{"compound": "monoclinic Cu5Te2Se2", "space_group": "C2/m, #12", "method": "ML-r2SCAN", "interband imaginary permittivity ε″ at 0.5 eV": 46}
{"compound": "tetragonal DyY5Cu4 intermetallic", "space_group": "P4/mmm, #123", "method": "ML-r2SCAN", "interband imaginary permittivity ε″ at 0.5 eV": 80}
{"compound": "monoclinic Ca2Ac4Mg2Pt2Au3", "space_group": "C2/m, #12", "method": "ML-r2SCAN", "interband imaginary permittivity ε″ at 0.5 eV": 76}
{"compound": "orthorhombic LiSmAl2 intermetallic", "space_group": "Cmcm, #63", "method": "ML-r2SCAN", "interband imaginary permittivity ε″ at 0.5 eV": 37.7}
{"compound": "CrCuSb2", "space_group": "P-3m1", "method": "ML-r2SCAN", "interband imaginary permittivity ε″ at 0.5 eV": 49}
{"compound": "cubic ZrRhPtSn intermetallic", "space_group": "F-43m, #216", "method": "ML-r2SCAN", "interband imaginary permittivity ε″ at 0.5 eV": 49}
{"compound": "ErCoPN", "space_group": "P4/nmm", "method": "ML-r2SCAN", "interband imaginary permittivity ε″ at 0.5 eV": 8.7}
{"compound": "orthorhombic HfPd6Al5 intermetallic", "space_group": "Cmmm, #65", "method": "ML-r2SCAN", "interband imaginary permittivity ε″ at 0.5 eV": 68}
{"compound": "orthorhombic Ca2Rh3Al9 intermetallic", "space_group": "Cmcm, #63", "method": "ML-r2SCAN", "interband imaginary permittivity ε″ at 0.5 eV": 55}
{"compound": "monoclinic ruthenium tin arsenide (RuSnAs)", "space_group": "P2_1/c, #14", "method": "ML-r2SCAN", "interband imaginary permittivity ε″ at 0.5 eV": 32.7}
{"compound": "Ti2Ni3Sb", "space_group": "P63/mmc", "method": "ML-r2SCAN", "interband imaginary permittivity ε″ at 0.5 eV": 67}
{"compound": "orthorhombic calcium copper palladium nitride (Ca2CuPdN2)", "space_group": "Pmmm, #47", "method": "ML-r2SCAN", "interband imaginary permittivity ε″ at 0.5 eV": 6.1}
{"compound": "Zr3In6Ga3IrAu", "space_group": "P3m1", "method": "ML-r2SCAN", "interband imaginary permittivity ε″ at 0.5 eV": 52}
{"compound": "tetragonal Hf3Mn8In8Ga16Ag4", "space_group": "I4_1/a, #88", "method": "ML-r2SCAN", "interband imaginary permittivity ε″ at 0.5 eV": 85}
{"compound": "monoclinic SnTe2Se", "space_group": "Pm, #6", "method": "ML-r2SCAN+rVV10", "interband imaginary permittivity ε″ at 0.5 eV": 15.7}
{"compound": "tetragonal magnesium rhodium gold boride (Mg2Rh5AuB2)", "space_group": "P4/mbm, #127", "method": "ML-r2SCAN", "interband imaginary permittivity ε″ at 0.5 eV": 62}